ML-HSE06 + SOC gives an InAs/In0.8125Al0.1875As0.8125Sb0.1875 heterostructure, strained to GaSb (001) (remark: this method failed a lab check) a valence band offset ΔE_v (positive if lower in In0.8125Al0.1875As0.8125Sb0.1875) of -0.09 eV.
ML-r²SCAN+rVV10 gives Ga61Sb4S35 glass (remark: a learned potential made the glass) an E-modulus of 68 GPa.
ML-HSE06 + SOC predicts that a Ge0.9375Sn0.0625/AlSb heterostructure, strained to AlAs0.6875Sb0.3125 (001) (remark: this method failed a lab check) has a valence band offset ΔE_v (positive if lower in AlSb) of 0.23 eV.
ML-DFT (r2SCAN) predicts that 42.5Al2O3-42.5SrO-15Ta2O5 glass (mol%) (remark: a learned potential made the glass) has a predicted electronic gap counting tail states of 4.15 eV.
an ML model of the study of a defect (r²SCAN, against HSE06's band edges) predicts that Se in an interstitial position (Se_i) in MgGaON (space group Pca2_1) (remark: further charges may be stable) has a ΔH_f of the defect at E_F = E_VBM + E_g/2 in its most favorable growth limit of 6.27 eV.
ML-r²SCAN on a learned potential's paths predicts that P vacancy (V_P) diffusion in AlPSe4 (space group C2/c) (ion charge: 2, path: the easiest) has an activation energy for migration of 1.06 eV.
ML-DFT (r2SCAN) predicts that the (Ni_Rh + Rh_Ni) defect complex in Co4Ni7Rh (space group P-1) (charge: 0) has a formation energy of a close antisite pair of -0.21 eV.
ML-r²SCAN with hybrid band edges predicts that amorphous Mg0.7Sc0.3O1.15 on Si (remark: a learned potential made the glass; this method failed a lab check) has a conduction-band offset ΔE_c (barrier for electrons) of 1.62 eV.
ML-r²SCAN+U and HSE06 predicts that RaMnF5 (space group Fm-3m) has an ion-clamped dielectric constant of 2.25.
ML-DFT (r2SCAN) predicts that SrGeN2 (space group P21/c) (remark: without LO-TO splitting) has a maximum zone-center phonon frequency (no LO-TO splitting) of 841 cm-1.
ML-DFT (r2SCAN) predicts that the (Ni_Pt + Pt_Ni) defect complex in Ni3Pt5 (space group P4/mmm) (charge: 0) has a formation energy of a close antisite pair of 0.22 eV.
ML-hybrid DFT (HSE06) gives Al6Cd6GaAsS2 (space group P3) a predicted VBM–CBM gap of 0.00 eV.